Machine-learning estimates, not calculations

{"formula": "monoclinic HfO2", "sg": "P21/c", "case": "Cu_i-Mn_i complex", "xc": "surrogate HSE06", "binding energy (positive if they attract) (Fermi level at the host's own trapped hole's level) [eV]": -2.29}
{"formula": "2H-MoS2", "sg": "P63/mmc", "case": "nearest-neighbour pair of a single S vacancy and an extra O atom between lattice sites", "xc": "surrogate HSE06", "remark": "shallow levels aren't counted", "E(0/-1) − E_VBM [eV]": 0.91}
{"formula": "wurtzite GaN", "case": "Sr(i)^+2", "xc": "ML-r2SCAN", "rate-limiting migration barrier [eV]": 1.21}
{"formula": "TiO2", "sg": "I41/amd", "case": "substitutional As on the O sublattice diffusing with a O vacancy carrying total charge -1, anatase", "xc": "estimated HSE06", "migration barrier [eV]": 2.98}
{"formula": "cubic Sc2O3", "case": "Mg_Sc substitution paired with an extra, interstitial copper atom", "xc": "estimated HSE06", "complex binding energy for total charge +2 [eV]": 0.97}
{"formula": "AlAs", "case": "O interstitial in charge state 0, zinc-blende", "xc": "ML-predicted r2SCAN", "diffusion barrier [eV]": 2.14}
{"formula": "A-type La2O3", "case": "Si_O substitutional defect in the first coordination shell of interstitial H", "xc": "surrogate HSE06", "remark": "shallow levels aren't counted", "depth of the +7/+5 level below the CBM [eV]": 3.46}
{"formula": "α-quartz SiO2", "case": "P on Si's site next to interstitial K", "xc": "surrogate HSE06", "binding energy (positive if they attract) (P_Si(+1) + K_i(+1) → P_Si–K_i(+2)) [eV]": -1.16}